crystal & space group & functional & electronic permittivity \\
\hline
BaAg2HfSe4 & I222 & ML-DFT (r2SCAN) & 6.80 \\